Machine-learning estimates

- crystalline MgMo gate electrode on a-HfO<sub>2</sub>: ML-r2SCAN (remark: a learned potential made the glass; this method failed a lab check) WF_eff 3.52 eV
- Ir<sub>3</sub>La gate electrode on a-ZrO<sub>2</sub>: ML-r2SCAN (remark: a learned potential made the glass; this method failed a lab check) WF_eff 3.85 eV
- Zr<sub>3</sub>Sn gate electrode on a-HfO<sub>2</sub>: ML-r2SCAN (remark: a learned potential made the glass; this method failed a lab check) WF_eff 3.52 eV
- crystalline YRu gate electrode on a-ZrO<sub>2</sub>: ML-r2SCAN (remark: a learned potential made the glass; this method failed a lab check) WF_eff 3.50 eV
- Au3La on amorphous ZrO2: ML-r2SCAN (remark: a learned potential made the glass; this method failed a lab check) WF_eff 3.76 eV
- crystalline Mo<sub>3</sub>Ti gate electrode on a-Al<sub>2</sub>O<sub>3</sub>, interfacial oxygen 7 nm⁻²: ML-r2SCAN (remark: a learned potential made the glass; this method failed a lab check) WF_eff 4.66 eV
- CoIn gate electrode on a-SiO<sub>2</sub>: ML-r2SCAN (remark: a learned potential made the glass; this method failed a lab check) WF_eff 4.09 eV
- Mn<sub>3</sub>Cu gate electrode on a-HfO<sub>2</sub>: ML-r2SCAN (remark: a learned potential made the glass; this method failed a lab check) WF_eff 4.03 eV
- W<sub>3</sub>Tl gate electrode on a-ZrO<sub>2</sub>, interfacial oxygen 7 nm⁻²: ML-r2SCAN (remark: a learned potential made the glass; this method failed a lab check) WF_eff 4.59 eV
- Sn<sub>3</sub>Re gate electrode on a-HfO<sub>2</sub>: ML-r2SCAN (remark: a learned potential made the glass; this method failed a lab check) WF_eff 4.26 eV
- crystalline Hf<sub>3</sub>YC<sub>4</sub> gate electrode on a-HfO<sub>2</sub>: ML-r2SCAN (remark: a learned potential made the glass; this method failed a lab check) WF_eff 3.59 eV
- Fe<sub>3</sub>Ni gate electrode on a-ZrO<sub>2</sub>: ML-r2SCAN (remark: a learned potential made the glass; this method failed a lab check) WF_eff 4.29 eV
- crystalline W<sub>3</sub>Pb gate electrode on a-HfO<sub>2</sub>, interfacial oxygen 4.5 nm⁻²: ML-r2SCAN (remark: a learned potential made the glass; this method failed a lab check) WF_eff 4.41 eV
- Au3Ti on amorphous HfO2 with 4.5 O/nm² between them: ML-r2SCAN (remark: a learned potential made the glass; this method failed a lab check) WF_eff 4.67 eV
- crystalline MoSc on amorphous ZrO2: ML-r2SCAN (remark: a learned potential made the glass; this method failed a lab check) WF_eff 3.54 eV
- Nb<sub>3</sub>Ca gate electrode on a-SiO<sub>2</sub>: ML-r2SCAN (remark: a learned potential made the glass; this method failed a lab check) WF_eff 3.03 eV